Surrogate-model predictions for real and hypothetical materials (not calculations):

We ran ML-r²SCAN+U on triclinic Co$_3$(SeO$_3$)$_3$·H$_2$O (space group P$\bar{1}$) and found that its formation energy is -1.12 eV atom⁻¹.

When the (151) facet of orthorhombic NbAg$_5$ (space group Cmmm) is calculated with ML-r2SCAN meta-GGA, the workfunction is 4.31 eV.

When cubic IrSbS (space group P2$_1$3) is calculated with ML-DD-r²SCANH with spin-orbit coupling, the predicted VBM–CBM gap is 1.95 eV.

When the interface between Er$_5$Si$_3$ and Si (001), with interfacial P is calculated with ML-r²SCAN with HSE06 band edges (remark: this method failed a lab check; 4f levels left out), the Schottky barrier Φ$_n$ is 0.22 eV.

We ran ML-r²SCAN with HSE06 band edges on the interface between MoB and H-terminated diamond (110) (remark: this method failed a lab check) and found that its Schottky barrier Φ$_n$ is 4.91 eV.

When monoclinic BaCl$_2$·2H$_2$O (space group C2/c) is calculated with ML-r2SCAN meta-GGA, the predicted VBM–CBM gap is 5.88 eV.

We ran an ML model of the study of a defect (r²SCAN+rVV10, against HSE06's band edges, with one trapped carrier's self-interaction removed) on Cd-site Na in orthorhombic Cs$_2$Cd$_3$TeS$_3$ (space group Pna2$_1$) (remark: further charges may be stable) and found that its formation energy of the defect with the Fermi level at mid-gap, under growth conditions that favour it is 0.22 eV.

When S on N's site in C12H30N8O6Pt (space group P-1) is calculated with ML-r²SCAN with HSE06 band edges (remark: further charges may be stable), the ε(0/-1) − E$_v$ is 3.36 eV.

When orthorhombic RuTeCo (space group Pca2$_1$) is calculated with ML-optB86b-vdW, the formation energy is 0.07 eV atom⁻¹.

When the (100) facet of tetragonal La$_4$Al$_3$Sn (space group P4/mmm) is calculated with ML-r²SCAN+rVV10, the surface energy σ is 1.13 J m⁻².

We ran ML-HSE06 hybrid DFT on Mg-site Li in cubic Mg$_2$GeS$_4$ (space group Fd$\bar{3}$m) (remark: further charges may be stable) and found that its ε(0/-1) − E$_v$ is 0.27 eV.

When tetragonal Fe$_2$Co$_2$O$_3$Se$_2$ (space group I4/mmm) is calculated with ML-HSE06 hybrid DFT, the predicted VBM–CBM gap is 0.42 eV.

We ran an ML model of a dielectric-dependent hybrid+SOC on the PbHf$_x$Sn$_{1-x}$O$_3$ (x = 0.25)/NaTaO$_3$ heterojunction, coherently strained to (001)-oriented La$_{0.5}$Bi$_{0.5}$ScO$_3$ (remark: this method failed a lab check) and found that its conduction band offset of NaTaO$_3$ with respect to PbHf$_{0.25}$Sn$_{0.75}$O$_3$ is -0.06 eV.

When orthorhombic Sm$_2$O$_2$(CO$_3$) (space group Pbcn) (at 300 K) is calculated with ML-r2SCAN meta-GGA, the k$_L$ (no isotope scattering) is 2.87 W m-1 K-1.

We ran ML-r2SCAN meta-GGA on the Ir_Al + Al_Ir antisite pair in tetragonal HfIr$_2$Al$_2$ (space group I4/mmm) (charge: 0) and found that its formation energy of a close antisite pair is 2.90 eV.

When a-Si$_{0.54}$Al$_{0.27}$Zr$_{0.15}$B$_{0.04}$O$_{0.923}$N$_{0.615}$ is calculated with ML-r2SCAN meta-GGA (remark: a learned potential made the glass), the total dielectric constant (electronic + ionic) is 9.2.